Approximate values: calculated results with some random noise added.

The table lists the approximate DFT (r2SCAN) E(Ge site, 6th atomic layer of Ge) − E(main interface site) for S in place of Ge or Si at the interface of Si0.5Ge0.5 on Ge(001) (1.55×10¹⁴ per cm²) (remark: the alloy is an ordered stand-in) as about 0.23 eV.
The short answer is that the approximate DFT (r2SCAN) ΔE vs. main interface site (Si site, Si0.75Ge0.25 atomic layer 1) for N in place of Ge or Si at the interface of Si on Si0.75Ge0.25(001) (1.66×10¹⁴ per cm²) (remark: another sort of site lies lower; the alloy is an ordered stand-in; a nearly equal site gives another shift) is about 0.08 eV.
The entry for the Al0.25Ga0.75As/GaAs(001) heterojunction with an interfacial Se_As defect (1.56×10¹⁴ per cm²) records the approximate hybrid DFT (HSE06) ΔE (substituting for As in bulk Al0.25Ga0.75As, relative to the main interface site) as 0.0 eV.
The approximate hybrid DFT (HSE06) value of the energy on the substitutional site in the interior of Ge relative to the main interface site for substitutional Bi on Ge or Si sites at the Ge/Si(110) interface (1.59×10¹⁴ per cm²) is -0.04 eV.
If approximate DFT (r2SCAN) is used for an interstitial bromine impurity at the film-substrate interface of Si0.75Ge0.25 on Si(110) (1.19×10¹⁴ per cm²) (remark: another sort of site lies lower; the alloy is an ordered stand-in), the resulting energy on the substitutional site in the interior of Si relative to the main interface site is -0.19 eV.
Turning to the In0.25Ga0.75N/GaN(0001) heterojunction with an interfacial Sb_N defect (2.85×10¹⁴ per cm²), the approximate DFT (r2SCAN) relative energy for N-site substitution in the fourth GaN atomic layer (main interface site = 0) amounts to about 0.65 eV.
For substitutional Tl on Ge or Si sites at the Si0.5Ge0.5/Ge(001) interface (1.55×10¹⁴ per cm²) (remark: the alloy is an ordered stand-in), the dopant energy on the Ge lattice site in the second Ge atomic layer from the interface, relative to the primary interface site expected from approximate hybrid DFT (HSE06) is about 0.0 eV.
